Rough figures, taken from calculations and perturbed at random

Calculations on a Ti-for-Hf substitution adjacent to a Sc-for-Hf substitution (Ti_Hf–Sc_Hf) in polar orthorhombic hafnium oxide in Pca2₁ with approximate HSE06 (remark: the host may rearrange around Sc_Hf–Ti_Hf(+1); the host may rearrange around Sc_Hf–Ti_Hf(+2)) yield a (2+/+) CTL above the VBM of 0.13 eV.
With approximate HSE06, we obtain for a silicon–oxygen divacancy (Va_Si–Va_O) in hafnium silicate (HfSiO₄) in I4₁/amd (remark: the host may rearrange around v_O–v_Si(-4); v_O–v_Si(-4) may not be converged; v_O–v_Si can rearrange into a lower defect) a (3-/4-) CTL above the VBM of 6.97 eV.
Calculations on a vacant O site (Va_O) in rutile tin dioxide in P4₂/mnm with approximate HSE06 yield a (+/0) CTL above the VBM of 2.32 eV.
Calculations on a vacant O site (Va_O) in rhombohedral perovskite lanthanum aluminate with approximate HSE06 yield a (+/0) CTL above the VBM of 4.04 eV.
With approximate HSE06, we obtain for a vacant Al site adjacent to a Ge-for-Al substitution (Va_Al–Ge_Al) in wurtzite aluminum nitride in P6₃mc a (-/2-) CTL above the VBM of 2.65 eV.
Calculations on a substitutional Si dopant adjacent to a substitutional S dopant (Si_C–S_C) in cubic diamond (carbon) with approximate HSE06 yield a (0/-) CTL above the VBM of 5.26 eV.
With approximate HSE06, we obtain for a C-for-O substitution (C_O) in alpha-alumina a (-/2-) CTL above the VBM of 5.73 eV.
With approximate HSE06, we obtain for a H interstitial defect adjacent to a vacant N site (Hᵢ–Va_N) in sinoite (disilicon dinitride oxide) (remark: v_N–H_i(0) can rearrange into a lower defect; v_N–H_i can rearrange into a lower defect) a (0/2-) CTL above the VBM of 4.97 eV.